ML-r2SCAN+rVV10 gives bilayer TaTe4Cl (remark: this method failed a lab check) a work of adhesion of 0.308 J/m2.

ML-r2SCAN+rVV10 gives 2L-VOBr2 (remark: this method failed a lab check) a work of adhesion of 0.235 J/m2.

ML-r2SCAN+rVV10 gives 2L-HfNCl (remark: this method failed a lab check) a work of adhesion of 0.251 J/m2.

ML-r2SCAN+rVV10 predicts that 2L-Ta2PtSe6 (remark: this method failed a lab check) has a work of adhesion of 0.343 J/m2.

ML-r2SCAN+rVV10 gives 2L-K2Hf(OH)6 (remark: this method failed a lab check) a work of adhesion of 0.450 J/m2.

ML-r2SCAN+rVV10 predicts that bilayer Zn2Al2Se5 (remark: this method failed a lab check) has a work of adhesion of 0.304 J/m2.

ML-r2SCAN+rVV10 gives 2L-As2Te2S (remark: this method failed a lab check) a work of adhesion of 0.326 J/m2.

ML-r2SCAN+rVV10 gives 2L-PtPTe (remark: this method failed a lab check) a work of adhesion of 0.441 J/m2.

ML-r2SCAN+rVV10 predicts that 2L-NbTe2 (remark: this method failed a lab check) has a work of adhesion of 0.452 J/m2.

ML-r2SCAN+rVV10 gives 2L-ZrTeS4 (remark: this method failed a lab check) a work of adhesion of 0.254 J/m2.

ML-r2SCAN+rVV10 gives 2L-UAs2Br2 (remark: this method failed a lab check) a work of adhesion of 0.240 J/m2.

ML-r2SCAN+rVV10 predicts that 2L-Ag2CrS4 (remark: this method failed a lab check) has a work of adhesion of 0.298 J/m2.

ML-r2SCAN+rVV10 gives 2L-WCu2Te4 (remark: this method failed a lab check) a work of adhesion of 0.338 J/m2.

ML-r2SCAN+rVV10 gives 2L-TaAlPo4 (remark: this method failed a lab check) a work of adhesion of 0.310 J/m2.

ML-r2SCAN+rVV10 gives 2L-ScAgP2S6 (remark: this method failed a lab check) a work of adhesion of 0.242 J/m2.

ML-r2SCAN+rVV10 predicts that bilayer NbFeTe4 (remark: this method failed a lab check) has a work of adhesion of 0.365 J/m2.